# Neural-network predictions for known or invented materials (not calculations)

Formula	Theory	Remark	Work of separation W_sep without relaxation [J m-2]
crystalline NbMg/ZrO2, with 4.5 O/nm² at the interface	ML-r2SCAN	a learned potential made the glass	3.42